# A fitted model's guesses for possibly hypothetical materials (not calculations)

(01-12)-oriented Li2SrBaP6O18 surface [P3_121], from the bulk band edges by ML-r2SCAN meta-GGA → ionization potential 8.19 eV
Na5NbAl2SiO10 [P-1], (1-12) surface, from the bulk band edges by ML-HSE06 hybrid DFT → ionization potential 6.50 eV